Surrogate-model predictions for real and hypothetical materials

[ML-r2SCAN+rVV10] amorphous (Te0.62Hf0.3Ti0.08)O2 (remark: a learned potential made the glass): E = 62 GPa
[ML-r2SCAN] NiCo2PdSe6 [P-3m1]: formation energy per atom = -0.34 eV/atom
[ML-r2SCAN] ZrNiGe [Pnma], (001)-oriented surface: work function Φ = 4.18 eV
[ML-r2SCAN+rVV10] rhombohedral RbDyS2(0001) on orthorhombic RbO(001), fit 4 (remark: this method failed a lab check): separation work = 0.81 J/m²